Machine-learning estimates, not calculations

4H-silicon carbide, P–K complex (P_Si–K_Si) | ML-estimated hybrid DFT (HSE06) | pair binding energy for (K_Si–P_Si)^- from K_Si^2- + P_Si^+ (energy released on pairing) 1.25 eV
silicon, diffusion of Si-site Ag via Si vacancies, neutral | surrogate DFT (r2SCAN) | migration barrier 1.4 eV
HfO2 (Pca21), C on O's site next to interstitial Fe | ML-hybrid DFT (HSE06) | pair binding energy for (C_O–Fe_i)^4- from C_O^2- + Fe_i^2- (energy released on pairing) 0.05 eV
gallium arsenide, Mn–Be complex (Mn_i–Be_Ga) | ML-predicted hybrid DFT (HSE06) (remark: shallow levels aren't counted) | transition level ε(0/-) measured from the VBM 1.22 eV
ZrO2 (P21/c), Nb migration by the interstitial mechanism, monoclinic, charge +5 | estimated DFT (r2SCAN) | migration barrier 2.21 eV
gallium nitride, Co–Ge complex (Co_i–Ge_Ga) | estimated hybrid DFT (HSE06) | pair binding energy for (Ge_Ga–Co_i)^2+ from Ge_Ga^+ + Co_i^+ (energy released on pairing) -0.54 eV
germanium, C–Zn complex (C_i–Zn_Ge) | ML-predicted hybrid DFT (HSE06) | pair binding energy for (Zn_Ge–C_i)^0 from Zn_Ge^2- + C_i^+ + h⁺ (energy released on pairing) 1.38 eV
aluminum nitride, K–C complex (K_i–C_Al) | estimated hybrid DFT (HSE06) (remark: shallow levels aren't counted) | transition level ε(+/0) measured down from the CBM 2.29 eV
magnesium oxide, diffusion of Mg-site Ba via Mg vacancies, -2 charge state | estimated hybrid DFT (HSE06) | migration barrier 2.61 eV
alpha-Al2O3 (R-3c), Zn on Al's site next to interstitial O | estimated hybrid DFT (HSE06) | pair binding energy for (Zn_Al–O_i)^2+ from Zn_Al^+ + O_i^+ (energy released on pairing) 0.37 eV
ordered Hf0.5Zr0.5O2 (Pc), Mg–Cu complex (Mg_Hf–Cu_Hf), ordered mixed crystal | ML-predicted hybrid DFT (HSE06) | pair binding energy for (Cu_Hf–Mg_Hf)^3- from Cu_Hf^- + Mg_Hf^2- (energy released on pairing) 0.34 eV
boron nitride (F-43m), Na–F complex (Na_B–F_N) | surrogate hybrid DFT (HSE06) (remark: shallow levels aren't counted) | transition level ε(0/-) measured from the VBM 4.42 eV